# Estimates from a network trained on simulations (not simulated directly)

glassy 75.7SnO2–16.2WO3–8.1Ga2O3 (mol%) by ML-r2SCAN (remark: a learned potential made the glass) → zero-frequency dielectric constant 14.0
Mn (space group I-43m), dilute Sb solute by ML-r2SCAN → heat of solution with respect to the pure elemental solute -0.29 eV
wolframite nickel(II) tungstate(010) surface, from the bulk band edges by ML-r2SCAN → ionization energy 6.80 eV
Ba3Co3Te4O14 (space group P-1, No. 2) by ML-r2SCAN → predicted band gap Eg 1.70 eV
amorphous Ta73Ba15Se12 oxide by ML-r2SCAN (remark: a learned potential made the glass) → zero-frequency dielectric constant 17.2
monoclinic CaAl4O7(100)/monoclinic Sr2B2O5(001) heterostructure by ML-r2SCAN+rVV10 with HSE06 band edges → valence band discontinuity ΔEv (positive if higher in CaAl4O7) -0.20 eV
BaTi (space group Pm-3m), (211) surface by ML-r2SCAN → surface energy 0.41 J m-2
Pd5Mn6 (space group Immm, No. 71) by ML-r2SCAN, quasi-harmonic to first order → r2SCAN-calculated average linear thermal expansivity at T = 300 K 13.4 ppm/K
Au2O(SeO3)2 (space group Pba2, No. 32), oxygen-site sulfur by ML-HSE06 (remark: further charges may be stable) → (+1/0) CTL above the VBM 0.57 eV
Cu3Cd2O5 (space group P1) by ML-r2SCAN → E_form -0.91 eV atom⁻¹
SiO2/HfO2 (amorphous, dipole layer: Rb oxide) by ML-r2SCAN (remark: a learned potential made the glass; this method failed a lab check; the HfO2 is largely crystalline) → Vth change -2.192 V
CaAsO3(010) surface (space group P-1, No. 2), from the bulk band edges by ML-HSE06 → ionization energy 7.19 eV